Machine-learning estimates (not first-principles results)

1. AgNiF3 (space group Pnma), at 300 K: ML-r2SCAN+U isotopically pure lattice thermal conductivity 1.7 W/mK
2. BaSi2O2N2 (space group Pbcn): ML-r2SCAN average LTC at 300 K excluding isotope scattering, from r2SCAN Boltzmann transport calculations 6 W/mK
3. Na8HfSb4 (space group Fd-3m), T = 300 K: ML-r2SCAN+rVV10 isotopically pure lattice thermal conductivity 1.0 W/mK
4. CrSnAsO6 (space group P-31c), T = 300 K: ML-r2SCAN+U isotopically pure lattice thermal conductivity 26 W/mK
5. LiScO2 (space group Pna21): ML-r2SCAN+rVV10 average LTC at 300 K excluding isotope scattering, from r2SCAN Boltzmann transport calculations 11 W/mK
6. Cd5Se4S (space group I-4), temperature: 300: ML-r2SCAN average LTC at 300 K excluding isotope scattering, from r2SCAN Boltzmann transport calculations 7 W/mK
7. ordered LiTa0.75Nb2.25O8 (space group Immm), T = 300 K: ML-r2SCAN isotopically pure lattice thermal conductivity 2.9 W/mK
8. C8H5F3N2O (space group P-1), T = 300 K: ML-r2SCAN+rVV10 isotopically pure lattice thermal conductivity 1.9 W/mK
9. Ca2MnRuO6 (space group P2_1/m), T = 300 K: ML-r2SCAN+U isotopically pure lattice thermal conductivity 6 W/mK
10. ordered Hf2Si0.5Ge0.5N4 (space group P-31m), T = 300 K: ML-r2SCAN isotopically pure lattice thermal conductivity 6 W/mK
11. ErSiO4Cl (space group C2/m), T = 300 K: ML-r2SCAN isotopically pure lattice thermal conductivity 5 W/mK
12. Rb2NbSe2S (space group C2/m): ML-r2SCAN average LTC at 300 K excluding isotope scattering, from r2SCAN Boltzmann transport calculations 0.6 W/mK
13. BaDyAgO3 (space group Cmcm), temperature: 300: ML-r2SCAN+rVV10 average LTC at 300 K excluding isotope scattering, from r2SCAN Boltzmann transport calculations 3 W/mK
14. ordered Hg0.4Cd0.6Se (space group P3_121), T = 300 K: ML-r2SCAN+rVV10 isotopically pure lattice thermal conductivity 0.5 W/mK
15. PrMgSbO (space group P4/nmm), T = 300 K: ML-r2SCAN isotopically pure lattice thermal conductivity 5 W/mK
16. NaNiCo3O8 (space group C2/m), at 300 K: ML-r2SCAN+U isotopically pure lattice thermal conductivity 24 W/mK